{"compound": "La₃TaO₇ (001) with an ErSb (100) overlayer", "method": "ML-r²SCAN+rVV10 with HSE06 band edges", "remark": "this method failed a lab check; 4f levels left out", "Schottky barrier height for electrons [eV]": 1.32}
{"compound": "Y₆MoO₁₂ (11-20) [R-3] with a Sr (10-11) overlayer", "method": "ML-r²SCAN+rVV10 with HSE06 band edges", "remark": "this method failed a lab check", "Schottky barrier height for electrons [eV]": 0.14}
{"compound": "CaPtF₆ (11-20) with a Cu (111) overlayer", "method": "ML-r²SCAN+rVV10 with HSE06 band edges", "remark": "this method failed a lab check", "Schottky barrier height for electrons [eV]": 1.13}
{"compound": "IrP₃ (110) with a Ni₃C (01-12) overlayer", "method": "ML-r²SCAN+rVV10 with HSE06 band edges", "remark": "this method failed a lab check", "Schottky barrier height for electrons [eV]": 1.07}